README: all listed values are machine-learned estimates of what the stated method would give and should not be cited as calculations or measurements. Some random noise has been added.

In surrogate r2SCAN, the relaxed work of adhesion associated with the RuAl(110)/rock salt-type VC(110) interface after the addition of Cl impurities at 2.8e14 cm⁻² (remark: not checked against measurements) is about 1.8 J/m2.
The complex binding energy (sum of the two neutral formation energies minus that of the neutral pair) that surrogate HSE06 assigns to the nearest-neighbour pair of substitutional Re on the Cd site and a vacancy left by a missing Cd atom in zinc-blende CdTe is 1.32 eV.
With the surrogate HSE06 functional, the interstitial binding energy (relative to the existing neutral cluster and a distant neutral interstitial, positive if bound) for the defect in Si (Fd-3m) made by adding an extra Hf atom between lattice sites to a vacant site bordered by two Te in substitutional positions works out to about 2.3 eV.
The binding energy (energy released when two neutral defects form a neutral pair) for a single Ru interstitial as a nearest neighbour of an interstitial Au atom in SiGe, ordered as zinc blende (the real alloy is random), according to surrogate HSE06, is about 0.65 eV.
Based on surrogate r2SCAN+rVV10, the film-substrate work of separation (including relaxation, with the impurity remaining on the surface where it is more stable) for a film of Ag(111) on Mo5Si3(101) (W5Si3 structure) with Cl at a coverage of 0.60 ML at the interface (remark: this method has passed no lab check, and failed one on pairs that react) is estimated at 0.8 J/m2.
